Surrogate-model predictions

1. sinoite (disilicon dinitride oxide), complex of a vacant O site and antisite O on the Si sublattice: surrogate HSE06 (remark: shallow levels aren't counted) transition level ε(0/-1) measured from the VBM 3.43 eV
2. monoclinic hafnia [P21/c, monoclinic], complex of an In atom occupying a Hf lattice site and an I atom occupying an O lattice site: ML-predicted HSE06 (remark: shallow levels aren't counted) transition level ε(+4/+2) measured from the VBM 0.75 eV
3. zincblende cadmium telluride, complex of a N interstitial defect and a Ge atom occupying a Cd lattice site: surrogate HSE06 (remark: shallow levels aren't counted) transition level ε(+1/-1) measured from the VBM 1.23 eV
4. monoclinic gallium(III) oxide, complex of a S atom occupying an O lattice site and a La atom occupying a Ga lattice site: ML-predicted HSE06 (remark: shallow levels aren't counted) transition level ε(+4/+2) measured from the VBM 1.28 eV
5. 4H-SiC [P63mc], Ge on C's site next to interstitial C: ML-estimated HSE06 (remark: shallow levels aren't counted) transition level ε(+3/+2) measured from the VBM 0.25 eV
6. alpha-aluminum oxide, complex of a Sn atom occupying an Al lattice site and a Ge atom occupying an Al lattice site: ML-HSE06 (remark: shallow levels aren't counted) transition level ε(0/-2) measured from the VBM 6.16 eV
7. w-aluminum nitride, complex of a Ni interstitial defect and a Ta atom occupying an Al lattice site: ML-HSE06 (remark: shallow levels aren't counted) transition level ε(+1/0) measured from the VBM 4.22 eV
8. cubic BAs [F-43m], vacancy of As next to interstitial N: surrogate HSE06 (remark: shallow levels aren't counted) transition level ε(+1/0) measured from the VBM 0.16 eV
9. carbon [Fd-3m, cubic], complex of Y at a substitutional site and W at a substitutional site: ML-estimated HSE06 (remark: shallow levels aren't counted) transition level ε(0/-1) measured from the VBM 4.67 eV
10. m-zirconium dioxide, complex of a Cu interstitial defect and a K atom occupying a Zr lattice site: ML-HSE06 (remark: shallow levels aren't counted) transition level ε(+3/+2) measured from the VBM 0.49 eV
11. silicon-I, complex of a Si self-interstitial and C at a substitutional site: ML-estimated HSE06 (remark: shallow levels aren't counted) transition level ε(0/-1) measured from the VBM 1.02 eV
12. zircon-type hafnium orthosilicate, complex of a Sb atom occupying a Hf lattice site and a Mg atom occupying a Hf lattice site: ML-HSE06 (remark: shallow levels aren't counted) transition level ε(-1/-3) measured from the VBM 4.84 eV
13. β-silicon nitride, complex of a Ti atom occupying a Si lattice site and an As atom occupying a N lattice site: surrogate HSE06 (remark: shallow levels aren't counted) transition level ε(+2/+1) measured from the VBM 0.86 eV
14. alpha-quartz SiO2 [P3221], P on Si's site next to interstitial H: surrogate HSE06 (remark: shallow levels aren't counted) transition level ε(+2/0) measured from the VBM 3.31 eV
15. zincblende indium(III) phosphide [F-43m, cubic], complex of a Zn atom occupying an In lattice site and a Nb atom occupying an In lattice site: ML-HSE06 (remark: shallow levels aren't counted) transition level ε(+1/0) measured from the VBM 1.04 eV
16. 2H-MoS2 [P63/mmc], K on Mo's site next to a vacancy of S: ML-HSE06 (remark: shallow levels aren't counted) transition level ε(-1/-2) measured from the VBM 1.01 eV
17. wurtzite GaN [P63mc], Cd on Ga's site next to interstitial O: ML-predicted HSE06 (remark: shallow levels aren't counted) transition level ε(0/-1) measured from the VBM 1.19 eV
18. 2H-WS2 [P63/mmc], Sc on W's site next to Ta on W's site: surrogate HSE06 (remark: shallow levels aren't counted) transition level ε(-2/-3) measured from the VBM 1.11 eV
19. tetragonal SrTiO3 [I4/mcm], B on Sr's site next to N on O's site: ML-HSE06 (remark: shallow levels aren't counted) transition level ε(+5/+4) measured from the VBM 1.51 eV
20. hexagonal lanthana, complex of a C interstitial defect and a Mn atom occupying a La lattice site: surrogate HSE06 (remark: shallow levels aren't counted) transition level ε(0/-1) measured from the VBM 3.28 eV
21. cubic yttria, complex of a Ga atom occupying an Y lattice site and a Fe atom occupying an Y lattice site: ML-HSE06 (remark: shallow levels aren't counted) transition level ε(+1/0) measured from the VBM 1.14 eV
22. bixbyite indium(III) oxide, complex of a Sc atom occupying an In lattice site and an As atom occupying an O lattice site: estimated HSE06 (remark: shallow levels aren't counted) transition level ε(+5/+3) measured from the VBM 1.14 eV
23. cubic gallium(III) arsenide, complex of an O interstitial defect and a Ni interstitial defect: ML-HSE06 (remark: shallow levels aren't counted) transition level ε(+1/0) measured from the VBM 0.19 eV
24. ceria (CeO2) [Fm-3m], Ca on Ce's site next to Si on Ce's site: ML-HSE06 (remark: shallow levels aren't counted) transition level ε(+1/0) measured from the VBM 0.8 eV
25. diamond-cubic Ge [Fd-3m], S on Ge's site next to interstitial Ni: surrogate HSE06 (remark: shallow levels aren't counted) transition level ε(+1/0) measured from the VBM 0.25 eV
26. ZnTe [F-43m], Fe on Zn's site next to Y on Zn's site: ML-predicted HSE06 (remark: shallow levels aren't counted) transition level ε(+1/-1) measured from the VBM 2.13 eV
27. zinc-blende GaP [F-43m], Ta on Ga's site next to interstitial Cr: surrogate HSE06 (remark: shallow levels aren't counted) transition level ε(+3/+2) measured from the VBM 0.15 eV
28. wurtzite beryllia [P63mc, hexagonal], complex of a Ni interstitial defect and a Mg atom occupying a Be lattice site: ML-estimated HSE06 (remark: shallow levels aren't counted) transition level ε(-2/-4) measured from the VBM 9.52 eV
29. zinc-blende ZnS [F-43m], Ti on Zn's site next to interstitial Fe: ML-estimated HSE06 (remark: shallow levels aren't counted) transition level ε(0/-1) measured from the VBM 3.26 eV
30. B1 magnesia, complex of a Sc atom occupying a Mg lattice site and a C atom occupying an O lattice site: ML-estimated HSE06 (remark: shallow levels aren't counted) transition level ε(0/-1) measured from the VBM 3.74 eV
31. cubic scandia, complex of a Co interstitial defect and a vacant Sc site: ML-HSE06 (remark: shallow levels aren't counted) transition level ε(+2/0) measured from the VBM 1.14 eV